# Neural-network predictions (not first-principles results)

## orthorhombic Mn₆IrAl [Amm2]
ML-r²SCAN results
plasma frequency ω_p: 2.90 eV

## cubic MgAuGa₂ [Fm-3m]
ML-r²SCAN+rVV10, from the Fermi surface results
⟨ħω_p⟩: 8.49 eV

## tetragonal Ba₂Rh₆Sb₅ [I4/mmm]
ML-r²SCAN results
plasma frequency ω_p: 3.17 eV

## cubic YbZnCo₂Cu₂ [F-43m]
ML-r²SCAN results
plasma frequency ω_p: 3.45 eV

## tetragonal V₄Mn₅Cu [P4/mmm]
ML-r²SCAN results
plasma frequency ω_p: 3.76 eV

## monoclinic Y₆As₃Sb₂S [C2/m]
ML-r²SCAN results
plasma frequency ω_p: 3.18 eV

## tetragonal NbFePt₆ [P4/mmm]
ML-r²SCAN results
plasma frequency ω_p: 2.52 eV

## orthorhombic Zr₃Ag₄Ga₂ [Cccm]
ML-r²SCAN results
plasma frequency ω_p: 3.24 eV

## cubic Sr₄Ir₇Bi₆ [P-43m]
ML-r²SCAN results
plasma frequency ω_p: 2.06 eV

## orthorhombic Sr₈Ca₄MoRu₃O₄ [Fmm2]
ML-r²SCAN+rVV10 results
plasma frequency ω_p: 1.81 eV

## monoclinic In₃Pd₂Pt₄Au₉ [Cm]
ML-r²SCAN results
plasma frequency ω_p: 5.37 eV

## monoclinic Ga₂TiO₂ [P2/c]
ML-r²SCAN results
plasma frequency ω_p: 4.51 eV

## La6LuNi5Sn10Pd2 [Cmmm]
ML-r²SCAN results
plasma frequency ω_p: 2.90 eV

## rhombohedral SrCa₈Pd₆ [R-3]
ML-r²SCAN results
plasma frequency ω_p: 2.81 eV

## hexagonal Ba₄In₇Sn₂Bi₁₀ [P-62m]
ML-r²SCAN+rVV10 results
plasma frequency ω_p: 2.48 eV

## hexagonal MgRu₅ [P6₃/mcm]
ML-r²SCAN results
r2SCAN plasma frequency: 4.73 eV

## CoInSn3 [C2/m]
ML-r²SCAN results
plasma frequency ω_p: 3.66 eV

## CeAl2 [I41/amd]
ML-r²SCAN results
plasma frequency ω_p: 2.40 eV

## NiTa2Si4 [Fd-3m]
ML-r²SCAN results
plasma frequency ω_p: 2.61 eV

## Ca14Hf4Mg7Sc7O8 [P1]
ML-r²SCAN results
plasma frequency ω_p: 1.61 eV

## trigonal Y₂PdAl₃ [P3m1]
ML-r²SCAN results
plasma frequency ω_p: 3.24 eV

## orthorhombic Sr₉La₂Co₂Au₅ [Pmmn]
ML-r²SCAN+rVV10 results
plasma frequency ω_p: 1.58 eV

## rhombohedral RaIr₄O₈ [R-3m]
ML-r²SCAN+U results
plasma frequency ω_p: 1.35 eV

## monoclinic GdTiNi₈PtRh [P2/m]
ML-r²SCAN results
plasma frequency ω_p: 3.25 eV

## tetragonal Zr₄Sc₂Ag₃Ir₃ [P4/nmm]
ML-r²SCAN results
plasma frequency ω_p: 3.38 eV

## Ba2RhPt [I4/mmm]
ML-r²SCAN results
plasma frequency ω_p: 3.02 eV

## monoclinic Tm₄CAlSe₂ [P2/m]
ML-r²SCAN results
plasma frequency ω_p: 2.90 eV

## tetragonal Sc₈Cu₃Te₂₁Au₈ [I4/mmm]
ML-r²SCAN+rVV10 results
plasma frequency ω_p: 2.26 eV

## monoclinic DyAuZn₁₁ [C2/m]
ML-r²SCAN results
plasma frequency ω_p: 5.61 eV

## hexagonal Hf₆Zr₂Fe [P-62m]
ML-r²SCAN results
plasma frequency ω_p: 3.13 eV

## hexagonal Sc₂PbS [P6₃/mmc]
ML-r²SCAN, from the Fermi surface results
⟨ħω_p⟩: 4.00 eV

## orthorhombic SrZnBi₃ [Pmmm]
ML-r²SCAN+rVV10 results
plasma frequency ω_p: 5.39 eV